Surrogate-model predictions

{"compound": "I4/m Ti5Se4(110) on P63/mmc La(0001)", "method": "estimated r2SCAN+rVV10", "interfacial work of separation [J m⁻²]": 1.77}
{"compound": "InP(110) with a TiB₂(101̄1) overlayer", "method": "estimated r2SCAN+rVV10", "remark": "this method failed a lab check: work of separation", "interfacial work of separation [J m⁻²]": 1.75}
{"compound": "BiAlO₃(112̄0) with a Cu(110) overlayer", "method": "estimated r2SCAN+rVV10", "remark": "this method failed a lab check: work of separation", "interfacial work of separation [J m⁻²]": 1.42}
{"compound": "P21/m ZrTe3(001) on I41/amd Sn(101)", "method": "estimated r2SCAN+rVV10", "interfacial work of separation [J m⁻²]": 0.59}
{"compound": "MgSb₂O₆(100) with a TmIn₃(100) overlayer", "method": "estimated r2SCAN+rVV10", "remark": "this method failed a lab check: work of separation", "interfacial work of separation [J m⁻²]": 3.06}
{"compound": "Ni(001) on LiCl(110) (rock salt structure)", "method": "estimated r2SCAN+rVV10", "remark": "this method failed a lab check: a work of adhesion's change between two substrates", "interfacial work of separation [J m⁻²]": 0.8}
{"compound": "Ir₃Si(101) with a tetragonal MoO₂(100) overlayer", "method": "estimated r2SCAN+rVV10", "interfacial work of separation [J m⁻²]": 2.11}
{"compound": "Al(100) with a PmPo(100) overlayer", "method": "estimated r2SCAN+rVV10", "interfacial work of separation [J m⁻²]": 1.24}
{"compound": "CaMg₂Bi₂(101̄1) with an YSi(111) overlayer", "method": "estimated r2SCAN+rVV10", "remark": "this method failed a lab check: work of separation", "interfacial work of separation [J m⁻²]": 0.97}
{"compound": "Pm-3m TbHg(100) on P-6m2 TaN(10-10)", "method": "estimated r2SCAN+rVV10", "interfacial work of separation [J m⁻²]": 2.94}
{"compound": "Pn-3m Ag2O(110) on Pm-3m CsCl(110)", "method": "estimated r2SCAN+rVV10", "interfacial work of separation [J m⁻²]": 0.66}
{"compound": "interface between Li(110) and CaWO₄(112)", "method": "estimated r2SCAN+rVV10", "remark": "this method failed a lab check: a work of adhesion's change between two substrates", "interfacial work of separation [J m⁻²]": 1.14}
{"compound": "Co₂MnGa(110) with a Cr₃C₂(101) overlayer", "method": "estimated r2SCAN+rVV10", "interfacial work of separation [J m⁻²]": 4.36}
{"compound": "interface between Hf(0001) and BeAl₂O₄(101)", "method": "estimated r2SCAN+rVV10", "remark": "this method failed a lab check: a work of adhesion's change between two substrates", "interfacial work of separation [J m⁻²]": 2.28}
{"compound": "IrGe₄(101̄0) with a tetragonal YSi₂(001) overlayer", "method": "estimated r2SCAN+rVV10", "interfacial work of separation [J m⁻²]": 1.95}
{"compound": "tetragonal HfO₂(001) with a MnPt(001) overlayer", "method": "estimated r2SCAN+rVV10", "remark": "this method failed a lab check: work of separation", "interfacial work of separation [J m⁻²]": 1.57}